Formula & Symmetry & Method & Longitudinal speed of sound [km/s] \\
\hline
bismuth indium tin telluride (BiIn$_{2}$SnTe$_{4}$) & Imm2 & ML-r2SCAN+rVV10 & 3.08 \\
La4SbSe2S & P2/m & ML-r2SCAN+rVV10 & 4.46 \\
cerium scandium silicide (Ce$_{6}$Sc$_{23}$Si) & Fm$\bar{3}$m & ML-r2SCAN meta-GGA & 4.64 \\
Hf2MgZr8Bi2P7 & Cmcm & ML-r2SCAN meta-GGA & 5.13 \\